Machine-learning estimates, not calculations

L12 VIr3 (111)/pyrite-type RuTe2 (111) / ML-r2SCAN+rVV10 (remark: this method failed a lab check: work of separation) / ideal work of separation: 2.46 J/m2
fluorite-type PtIn2 (111)/rhombohedral Sr2NI (10-14) / ML-r2SCAN+rVV10 (remark: this method failed a lab check: work of separation) / ideal work of separation: 0.86 J/m2